Surrogate-model predictions (not calculations).

We ran ML-DFT-r2SCAN on a neutral O vacancy in Ba2Zn3SiTeO6 [P-1] (O-rich) and found that its ΔE_f is 4.9 eV.
We ran ML-DFT-r2SCAN on a neutral vacant Si site in orthorhombic SrCaSiGeRu2 [Cmmm, orthorhombic] (silicon-rich environment) and found that its ΔE_f is 4.3 eV.
When a neutral vacant Bi site in orthorhombic bismuth scandium sulfide (BiSc6S4) [Cmcm, orthorhombic] (bismuth-rich environment) is calculated with ML-r2SCAN+rVV10, the ΔE_f is 2.9 eV.
We ran ML-DFT-r2SCAN on a neutral vacant C site in trigonal calcium zirconium carbide (CaZr2C3) [P-3m1, trigonal] (carbon-rich environment) and found that its ΔE_f is -0.3 eV.
We ran ML-DFT-r2SCAN on a neutral vacant Zn site in tetragonal barium zinc silicide (BaZn2Si2) [I4/mmm, tetragonal] (zinc-rich environment) and found that its ΔE_f is 0.8 eV.
We ran ML-DFT-r2SCAN on a neutral vacant O site in monoclinic lanthanum neodymium gallium oxide (LaNd3Ga4O12) [Pm, monoclinic] (oxygen-rich environment) and found that its ΔE_f is 5.6 eV.
We ran ML-r2SCAN+U on a neutral Zr vacancy in BiZrSbO6 [P-31c] (Zr-rich) and found that its ΔE_f is 14.1 eV.
When a neutral vacant C site in monoclinic aluminum niobium carbide (AlNb4C4) [P21/c, monoclinic] (carbon-rich environment) is calculated with ML-DFT-r2SCAN, the ΔE_f is 0.6 eV.
When a neutral vacant Y site in monoclinic yttrium sulfide (YS) [C2/m, monoclinic] (yttrium-rich environment) is calculated with ML-r2SCAN+rVV10, the ΔE_f is 1.4 eV.
When a neutral W vacancy in TiW2O7 [Imm2] (W-rich) is calculated with ML-r2SCAN+U, the ΔE_f is 3.1 eV.
When a neutral Cu vacancy in CuO2AlSe4 [Pmn21] (Cu-rich) is calculated with ML-r2SCAN+rVV10, the ΔE_f is 0.8 eV.
When a neutral vacant As site in monoclinic AsSe2 [C2/m, monoclinic] (arsenic-rich environment) is calculated with ML-r2SCAN+rVV10, the ΔE_f is 1.4 eV.
We ran ML-DFT-r2SCAN on a neutral vacant Ta site in tetragonal tantalum sulfide (Ta4S5) [P42/nmc, tetragonal] (tantalum-rich environment) and found that its ΔE_f is 1.5 eV.
When a neutral N vacancy in Y4GaGeN [Cmcm] (N-rich) is calculated with ML-DFT-r2SCAN, the ΔE_f is 4.0 eV.
We ran ML-DFT-r2SCAN on a neutral Sc vacancy in ScZr6Zn [Amm2] (Sc-rich) and found that its ΔE_f is 2.4 eV.
When a neutral vacant Ba site in rhombohedral BaGeF6 [R-3, rhombohedral] (barium-rich environment) is calculated with ML-DFT-r2SCAN, the ΔE_f is 16.1 eV.
We ran ML-r2SCAN+rVV10 on a neutral Te vacancy in Ra6Mg2Sb2Te5 [R-3m] (Te-rich) and found that its ΔE_f is 4.5 eV.
When a neutral vacant Mg site in orthorhombic intermetallic EuMg2Au [Cmcm, orthorhombic] (magnesium-rich environment) is calculated with ML-DFT-r2SCAN, the ΔE_f is 1.2 eV.
When a neutral vacant O site in monoclinic Cu2TaYBO7 [P21/c, monoclinic] (oxygen-rich environment) is calculated with ML-DFT-r2SCAN, the ΔE_f is 3.9 eV.
We ran ML-DFT-r2SCAN on a neutral vacant Ni site in hexagonal intermetallic CaNi5 [P6/mmm, hexagonal] (nickel-rich environment) and found that its ΔE_f is 1.1 eV.
We ran ML-DFT-r2SCAN on a neutral vacant O site in monoclinic Ge2SiO6 [C2/c, monoclinic] (oxygen-rich environment) and found that its ΔE_f is 3.1 eV.
We ran ML-r2SCAN+rVV10 on a neutral vacant Sr site in hexagonal intermetallic Sr3Pb [P63/mcm, hexagonal] (strontium-rich environment) and found that its ΔE_f is 0.7 eV.
We ran ML-DFT-r2SCAN on a neutral vacant Pd site in cubic intermetallic ScNb2Pd [F-43m, cubic] (palladium-rich environment) and found that its ΔE_f is 2.7 eV.
When a neutral vacant N site in trigonal Zr2CN4 [P-3m1, trigonal] (nitrogen-rich environment) is calculated with ML-DFT-r2SCAN, the ΔE_f is 3.1 eV.